Crystal, Space group, System, Functional, Remark, Result
amorphous PTeSe (atomic ratio P:Te:Se = 7:81:12), -, -, ML-r2SCAN with HSE06's shift, a learned potential made the glass; this method failed a lab check, predicted Tauc band gap 0.52 eV
GeSi6C7, P63, "(10-10) face, from the bulk band edges", ML-HSE06 hybrid DFT, -, VBM depth below vacuum 6.21 eV
"In0.1875Ga0.8125As0.6875Sb0.3125/In0.4375Al0.125Ga0.4375As heterojunction, coherently strained to (001)-oriented AlSb", -, -, ML-HSE06+SOC, this method failed a lab check, conduction band step from In0.1875Ga0.8125As0.6875Sb0.3125 to In0.4375Al0.125Ga0.4375As 0.00 eV
Ba8PtZn2, C2/m, "Va_{Ba} (q = 0), μ_Ba at the Ba-rich limit", ML-r2SCAN meta-GGA, -, ΔE_f 0.86 eV
Sr4ZrSi4O14, P-3, -, ML-HSE06 hybrid DFT, -, formation enthalpy -3.19 eV/atom
Rb2CdSnTe4, I-42m, -, ML-r2SCAN+rVV10, -, shear modulus of elasticity 11.9 GPa
"amorphous SiO2/HfO2 with a mixed-oxide dipole layer (50% P, 50% W)", -, -, ML-r2SCAN meta-GGA, a learned potential made the glass; this method failed a lab check; the HfO2 is largely crystalline, threshold voltage shift -0.353 V
hexagonal BaAg5(0001) on cubic C(111), -, -, ML-r2SCAN+rVV10 with HSE06 band edges, this method failed a lab check, Schottky barrier to the conduction band 4.11 eV
RbLiMg2UTe5, C2, -, ML-r2SCAN+rVV10, without LO-TO splitting, top zone-centre optical mode 291 cm-1
"amorphous Al–Si–Sc–O–N (19 at.% Al, 17.8 at.% Si, 1.1 at.% Sc, 54.6 at.% O and 7.4 at.% N)", -, -, ML-r2SCAN meta-GGA, a learned potential made the glass, energy of formation per atom -2.77 eV/atom
Pt(111) on LaInO3(100) (orthorhombic perovskite structure), -, -, ML-r2SCAN+rVV10 with HSE06 band edges, -, Schottky barrier to the conduction band 2.15 eV
MnGa2Fe6, P31m, -, ML-r2SCAN+rVV10, -, predicted band-gap energy 0.00 eV